Machine-learning estimates, not calculations

GaP, gallium–vacancy defect pair (Ga_i–V_P) | ML-predicted DFT-HSE06 | complex binding energy for V_P′′ + Ga_i^• → (V_P-Ga_i)′ (> 0 is attractive): 3.03 eV
rutile SnO2 (P42/mnm), Sb on Sn's site next to interstitial Cu | ML-estimated DFT-HSE06 | complex binding energy for Sb_Sn^• + Cu_i^• → (Sb_Sn-Cu_i)^•• (> 0 is attractive): -0.29 eV
2H-MoS2 (P63/mmc), Ta on Mo's site next to interstitial N | ML-DFT-HSE06 | complex binding energy for Ta_Mo′ + N_i^• → (Ta_Mo-N_i)^× (> 0 is attractive): 0.78 eV
CuAu-I ordered InGaAs2 (P-4m2), lithium–phosphorus defect pair (Li_i–P_Ga), ordered alloy | ML-DFT-HSE06 | complex binding energy for P_Ga^•• + Li_i^• → (P_Ga-Li_i)^••• (> 0 is attractive): -0.66 eV
beta-Si3N4 (P6_3/m), vacancy–calcium defect pair (V_Si–Ca_Si) | surrogate DFT-HSE06 | complex binding energy for Ca_Si^• + V_Si^× → (Ca_Si-V_Si)^• (> 0 is attractive): 3.4 eV
HfSiO4 (I41/amd), Re on Hf's site next to interstitial F | ML-estimated DFT-HSE06 | complex binding energy for Re_Hf′′ + F_i′ → (Re_Hf-F_i)′′′ (> 0 is attractive): -0.44 eV
CaF2 (Fm-3m), zirconium–antimony defect pair (Zr_Ca–Sb_Ca) | ML-estimated DFT-HSE06 | complex binding energy for Sb_Ca^• + Zr_Ca^•• → (Sb_Ca-Zr_Ca)^••• (> 0 is attractive): -0.52 eV
4H-SiC, iron–silver defect pair (Fe_i–Ag_Si) | ML-DFT-HSE06 | complex binding energy for Fermi level in the middle of the gap (> 0 is attractive): 2.03 eV
monoclinic HfO2, iron–fluorine defect pair (Fe_Hf–F_O) | surrogate DFT-HSE06 | complex binding energy for neutral pair from neutral constituents (> 0 is attractive): 4.89 eV
β-Ga2O3 (C2/m), As on Ga's site next to Be on Ga's site | ML-predicted DFT-HSE06 | complex binding energy for As_Ga^× + Be_Ga′ → (As_Ga-Be_Ga)′ (> 0 is attractive): 0.14 eV
m-ZrO2, chlorine–carbon defect pair (Cl_i–C_Zr) | ML-estimated DFT-HSE06 | complex binding energy for neutral pair from neutral constituents (> 0 is attractive): 1.6 eV
Si, complex of interstitial vanadium and interstitial hydrogen | ML-DFT-HSE06 | complex binding energy for H_i^× + vanadium_i^• → (H_i-vanadium_i)^• (> 0 is attractive): 1.86 eV
hexagonal La2O3 (P-3m1), hydrogen–niobium defect pair (H_i–Nb_La) | estimated DFT-HSE06 | complex binding energy for Fermi level in the middle of the gap (> 0 is attractive): 0.36 eV
α-Al2O3 (R-3c), copper–fluorine defect pair (Cu_i–F_O) | surrogate DFT-HSE06 | complex binding energy for Fermi level at the valence band maximum (> 0 is attractive): -1.16 eV
GaN, hafnium–fluorine defect pair (Hf_Ga–F_N) | surrogate DFT-HSE06 | complex binding energy for F_N^•• + Hf_Ga^• → (F_N-Hf_Ga)^••• (> 0 is attractive): -1.07 eV
cubic In2O3, lithium–aluminum defect pair (Li_i–Al_In) | estimated DFT-HSE06 | complex binding energy for Al_In^× + Li_i^• → (Al_In-Li_i)^• (> 0 is attractive): 0.2 eV
cubic Y2O3, niobium–carbon defect pair (Nb_Y–C_Y) | estimated DFT-HSE06 | complex binding energy for C_Y′ + Nb_Y^• → (C_Y-Nb_Y)^× (> 0 is attractive): 1.47 eV
InGaZnO4 (P2/m), Ta on Ga's site next to interstitial F, an ordered alloy | estimated DFT-HSE06 | complex binding energy for Ta_Ga^•• + F_i^× → (Ta_Ga-F_i)^•• (> 0 is attractive): 0.33 eV
InP, chlorine–antimony defect pair (Cl_i–Sb_In) | ML-estimated DFT-HSE06 | complex binding energy for neutral pair from neutral constituents (> 0 is attractive): 1.14 eV
2H-WS2 (P63/mmc), Ti on W's site next to Ti on W's site | ML-DFT-HSE06 | complex binding energy for Ti_W′ + Ti_W^× → (Ti_W-Ti_W)′ (> 0 is attractive): 0.24 eV
HfZrO4 (Pc), calcium–silver defect pair (Ca_Hf–Ag_Zr), ordered alloy | estimated DFT-HSE06 | complex binding energy for neutral pair from neutral constituents (> 0 is attractive): 0.95 eV
CdTe, iodine–germanium defect pair (I_Te–Ge_Cd) | ML-estimated DFT-HSE06 | complex binding energy for Fermi level in the middle of the gap (> 0 is attractive): 0.22 eV
tetragonal SnO, nitrogen–chlorine defect pair (N_O–Cl_O) | ML-estimated DFT-HSE06 | complex binding energy for Cl_O^• + N_O′ → (Cl_O-N_O)^× (> 0 is attractive): 0.35 eV
ZnTe, indium–arsenic defect pair (In_Zn–As_Te) | ML-DFT-HSE06 | complex binding energy for Fermi level at the conduction band minimum (> 0 is attractive): 0.64 eV